Estimates, from a fitted model

ML-estimated coefficient of thermal conductivity [W/(cm K)]:
Cu3NbS2.07Se1.93: 0.0293
MgBa3Ge2: 0.0084
Si2.824Al0.1008Ti5.016Cd0.0592: 0.103
Cr3GeCdAs5: 0.0292
RhGe2: 0.152
BrN: 0.0203
MgSrK2C2O7: 0.0182
RbZrSn: 0.0226
Cr2MgSe4: 0.0329
SnNiEu: 0.094
AlSc2As9: 0.0429
As2BeSi: 0.63
BiCoAg: 0.078
PbCoCs: 0.0133
Sc1.2Yb0.8Si2O7: 0.051
Si2Bi2O7: 0.0225
NbCu3Se0.33S3.67: 0.0311
Sr3KF7: 0.0258
Ba8Ge3Sb5: 0.0073
Fe5Sm3Se12: 0.0182
SiMnSb: 0.112
Sn2Sc2Cs8Se8S3: 0.00499
Sn2Zr2K6Se11: 0.0058
MgCaSiS4: 0.0193
TeO0.6Se1.4: 0.0125
NiTeP: 0.221
SnGa2BaO6: 0.0322
GaSbSCl2: 0.0103
SbGeTe3: 0.0069
Ir2K3Cl9: 0.0100
Bi3Cd4SmO10: 0.0101
SiCoSb: 0.149